Estimated by a model fitted to DFT

formula & theory & remark & work of separation W_sep [J/m²] \\
\hline
Fe(110)/Mo₂N(101) & surrogate r2SCAN+rVV10 & this method has passed no lab check, and failed one on pairs that react & 3.93 \\
LiPb(112̄0)/BaTe₂(112) & surrogate r2SCAN+rVV10 & this method failed a lab check: work of separation & 0.61 \\
Ir(001) on B-ended VB2(0001) (aluminium diboride structure) & surrogate r2SCAN+rVV10 & this method has passed no lab check, and failed one on pairs that react & 5.23 \\
YAg(111)/WSi₂(110) & surrogate r2SCAN+rVV10 & - & 2.62 \\
Fe₃Al(110)/LaInO₃(001) & surrogate r2SCAN+rVV10 & this method failed a lab check: work of separation & 2.7 \\
Pm-3m HoTl(100) on Pm-3m SrTiO3(100) & surrogate r2SCAN+rVV10 & this method failed a lab check: work of separation & 3.4 \\
Pd(111)/α-silicon nitride-type Si₃N₄(0001) & surrogate r2SCAN+rVV10 & this method failed its lab check & 1.99 \\
Pbcn V2C(010) on R-3m Sb(0001) & surrogate r2SCAN+rVV10 & - & 1.84 \\
RuAl(110)/Cu₃Al(001) & surrogate r2SCAN+rVV10 & - & 3.86 \\
Hf₂Si(001)/Ru(0001) & surrogate r2SCAN+rVV10 & - & 5.06 \\
Imm2 Cu2SnTe3(010) on Fm-3m YSb(100) & surrogate r2SCAN+rVV10 & - & 0.69 \\
Pm-3m Ni3Si(110) on Fm-3m Al(100) & surrogate r2SCAN+rVV10 & - & 4.55 \\
monoclinic MoO₂(101̄)/NiAs(101̄0) & surrogate r2SCAN+rVV10 & - & 0.89 \\
Cu₆Sn₅(100)/Sr₂GeSe₄(010) & surrogate r2SCAN+rVV10 & this method failed a lab check: work of separation & 0.82 \\
I4/mmm TaNi2(112) on Aea2 Si2CN4(100) & surrogate r2SCAN+rVV10 & this method failed a lab check: work of separation & 2.56 \\
P-3m1 TiSe2(0001) on Pnma MoGe2(001) & surrogate r2SCAN+rVV10 & - & 1.44 \\
F-43m TbNiSb(110) on R3c BiAlO3(11-20) & surrogate r2SCAN+rVV10 & - & 2.21 \\
Ni(100)/NiB(111) & surrogate r2SCAN+rVV10 & - & 4.58 \\
Au(110)/Pd₇Se₂(001) & surrogate r2SCAN+rVV10 & - & 2.31 \\
Zr(101̄0)/CuAlSe₂(101) & surrogate r2SCAN+rVV10 & this method failed a lab check: work of separation & 2.27 \\
V₃B₄(112)/Cu₃Al(021) & surrogate r2SCAN+rVV10 & - & 3.15 \\
CoGe₂(111)/Ni₃S₂(011̄2) & surrogate r2SCAN+rVV10 & - & 2.38 \\
Pm-3m ErMg(100) on P-6m2 ZrTe(11-20) & surrogate r2SCAN+rVV10 & - & 2.04 \\
Pm-3m Ti3AlC(100) on P-62m TaN(10-10) & surrogate r2SCAN+rVV10 & - & 3.99 \\
AlB2-type YSi₂(112̄0)/CdCN₂(011̄2) & surrogate r2SCAN+rVV10 & this method failed a lab check: work of separation & 0.91 \\
Co₂MnGa(110)/FeSe₂(101) & surrogate r2SCAN+rVV10 & this method failed a lab check: work of separation & 2.12 \\
LaRu₂(110)/Ti₂AlN(0001) & surrogate r2SCAN+rVV10 & - & 4.5 \\
HoTe(100)/TaTe₄(100) & surrogate r2SCAN+rVV10 & - & 0.74 \\
HoS(100)/Bi₂O₂Te(101) & surrogate r2SCAN+rVV10 & this method failed a lab check: work of separation & 1.29 \\
Pm-3m YbIn(111) on Cmcm Zr3AlN(010) & surrogate r2SCAN+rVV10 & - & 2.93 \\
Nb(110)/SnSe(100) (Pnma) & surrogate r2SCAN+rVV10 & this method failed a lab check: work of separation & 2.24 \\
fcc Co(100)/HfRu(100) & surrogate r2SCAN+rVV10 & - & 4.55 \\